Estimates for ideal, clean interfaces

ScVO4(100) (I4_1/amd) with a Na2PtO2(001) (Immm) overlayer by ML-estimated r2SCAN+rVV10 → ideal work of separation (W_sep) 0.7 J/m2
P6/mmm HfB2(11-20) on I41/amd BaCu2O2(100) by ML-estimated r2SCAN+rVV10 (remark: this method failed a lab check: work of separation) → ideal work of separation (W_sep) 2.6 J/m2
Aem2 Ta3S2(010) on R-3m Sb(0001) by ML-estimated r2SCAN+rVV10 → ideal work of separation (W_sep) 0.3 J/m2
Ag(001)/ruthenium diboride-structured OsB2(110) interface by ML-estimated r2SCAN+rVV10 (remark: this method has passed no lab check, and failed one on pairs that react) → separation work 2.5 J/m2
I4/mmm Pt2Si(100) on P63/mmc Ho(0001) by ML-estimated r2SCAN+rVV10 → ideal work of separation (W_sep) 4.1 J/m2
Pm-3n Nb3Pt(111) on I4/mcm CoSn2(100) by ML-estimated r2SCAN+rVV10 → ideal work of separation (W_sep) 3.2 J/m2
Pna21 MgGeN2(100) on R-3m CsICl2(01-12) by ML-estimated r2SCAN+rVV10 → ideal work of separation (W_sep) 0.5 J/m2
P6/mmm VB2(10-12) on Fm-3m Al(111) by ML-estimated r2SCAN+rVV10 → ideal work of separation (W_sep) 3.2 J/m2